Within ML-r²SCAN+rVV10 on a learned potential's paths, sulfur diffusion via vacancies in Ba4Sr8Sn3S15 (#79) (ion charge: -2, path: the easiest) is found to have a migration barrier of 1.29 eV.
Ag_i migration in Ag2BeGeSe4 (#31) (ion charge: 1, path: the easiest) was studied in ML-HSE06 on a learned potential's paths, where its migration barrier equals 0.16 eV.
Sm migration by the vacancy mechanism in Sm2Si2O7 (C2/m) (charge: 3, path: the easiest) was studied in ML-r²SCAN on a learned potential's paths, where its migration barrier equals 1.47 eV.
Within ML-r²SCAN on a learned potential's paths, gallium diffusion via vacancies in Ga2CS (#122) (ion charge: 2, path: the easiest) is found to have a migration barrier of 1.36 eV.
Indium diffusion via vacancies in indium niobate (#15) (ion charge: 3, path: the easiest) was studied in ML-r²SCAN on a learned potential's paths, where its migration barrier equals 2.15 eV.
Within ML-r²SCAN+rVV10 on a learned potential's paths, I_i migration in lutetium oxyiodide (#129) (path: the easiest) is found to have a migration barrier of 0.22 eV.
Within ML-r²SCAN+rVV10 on a learned potential's paths, Cu_i migration in InCu5Sn2Hg2Se10 (#99) (path: the easiest) is found to have a migration barrier of 0.18 eV.
Within ML-r²SCAN+rVV10 on a learned potential's paths, Ga_i migration in ordered GaSb0.125As0.875 (#216) (path: the easiest) is found to have a migration barrier of 0.73 eV.
Oxygen diffusion via vacancies in Nb2VO5 (#2) (ion charge: -2, path: the easiest) was studied in ML-r²SCAN+U on a learned potential's paths, where its migration barrier equals 1.26 eV.
Within ML-r²SCAN on a learned potential's paths, Pd migration by the vacancy mechanism in PdInS2 (P-4m2) (charge: 1, path: the easiest) is found to have a migration barrier of 0.97 eV.
Within ML-HSE06 on a learned potential's paths, Y_i migration in Y2WS6 (#19) (ion charge: 3, path: the easiest) is found to have a migration barrier of 1.07 eV.
Cd_i migration in Cd16Si17N34 (#216) (path: the easiest) was studied in ML-r²SCAN on a learned potential's paths, where its migration barrier equals 0.87 eV.
Aluminum diffusion via vacancies in Pr3AlC2 (#194) (path: the easiest) was studied in ML-r²SCAN on a learned potential's paths, where its migration barrier equals 0.98 eV.
Within ML-HSE06 on a learned potential's paths, B migration by the vacancy mechanism in B2InGaS4 (I-4) (charge: 1, path: the easiest) is found to have a migration barrier of 1.82 eV.
Within ML-HSE06 on a learned potential's paths, Cd migration by the vacancy mechanism in Cd2InAgSn3Se6S4 (I-42m) (charge: 1, path: the easiest) is found to have a migration barrier of 0.96 eV.
Boron diffusion via vacancies in Sn2B5Pd3Rh5 (#8) (path: the easiest) was studied in ML-r²SCAN+rVV10 on a learned potential's paths, where its migration barrier equals 1.47 eV.